ML estimates for known or invented materials (not calculations)

Calculations on the Au3Ba/amorphous HfSiO4 interface with ML-r2SCAN (remark: a learned potential made the glass) yield a unrelaxed work of separation of 1.28 J/m².

Calculations on the crystalline Ru3Ti/amorphous HfO2 interface with ML-r2SCAN (remark: a learned potential made the glass) yield a unrelaxed work of separation of 2.91 J/m².

Calculations on the Ti3Sr/amorphous HfO2 interface with ML-r2SCAN (remark: a learned potential made the glass) yield a unrelaxed work of separation of 2.87 J/m².

Calculations on largely disordered NiMo on amorphous HfO2 with ML-r2SCAN (remark: a learned potential made the glass) yield a unrelaxed work of separation of 2.81 J/m².

Calculations on the PtN/amorphous ZrO2 interface with ML-r2SCAN (remark: a learned potential made the glass) yield a unrelaxed work of separation of 1.90 J/m².

With ML-r2SCAN, we obtain for the Ru3Hf/amorphous ZrO2 interface (remark: a learned potential made the glass) a unrelaxed work of separation of 3.05 J/m².

Calculations on the Ta3Zr/amorphous ZrO2 interface with ML-r2SCAN (remark: a learned potential made the glass) yield a unrelaxed work of separation of 3.82 J/m².

With ML-r2SCAN, we obtain for Ba3Zr on amorphous Al2O3 (remark: a learned potential made the glass) a unrelaxed work of separation of 2.54 J/m².

Calculations on the BeTa/amorphous ZrO2 interface with ML-r2SCAN (remark: a learned potential made the glass) yield a unrelaxed work of separation of 3.55 J/m².

Calculations on the Pt3Mo/amorphous SiO2 interface with ML-r2SCAN (remark: a learned potential made the glass) yield a unrelaxed work of separation of 0.62 J/m².

Calculations on Bi on amorphous SiO2 with ML-r2SCAN (remark: a learned potential made the glass) yield a unrelaxed work of separation of 0.04 J/m².

Calculations on largely disordered Ti3Au on amorphous ZrO2 with ML-r2SCAN (remark: a learned potential made the glass) yield a unrelaxed work of separation of 4.32 J/m².